Estimates, from a fitted model

For each compound: ML-estimated elastic stiffness constant C44 [GPa]; ML-estimated bulk modulus [GPa]
Mn3Al2(TiO4)3 | 87 170
F2 | 1.66 4.0
NaBaF3 (sodium barium fluoride) | 28.7 55
intermetallic Zn2Sn | 28.1 57
FePtF6 | 39.0 25
intermetallic Co0.76Pt1.24 | 111 240
Sc0.96La0.04 | 29.2 55
intermetallic Zn9.28Hg0.75Co2.84 | 52 110
LaB6.08Zn0.01 | 91 170
intermetallic Yb0.9Gd0.1 | 20.8 18
ZrCr2O8 (P213) | 28.9 57
intermetallic Al0.3Cd0.7 | 18.7 60
Si2Al | 40.2 90
Rb3Mg2I7 (rubidium magnesium iodide) (I4/mmm) | 4.91 15
W0.6V0.4 | 90 260
Sr4Fe2SI10 | 9.0 21
Li2Al3TlSe6 | 17.0 30
Sb0.6Ni0.4 | 51 110
intermetallic MnFeCu2 | 96 110
intermetallic PrTl | 31.5 51
Ca2.99Mg0.01Fe1.99Al0.01Si3O12 | 83 160
lead tetrabromide | 5.2 11
CrNi2Ge (chromium nickel germanide) | 95 170
Na3SbI6 | 6.7 12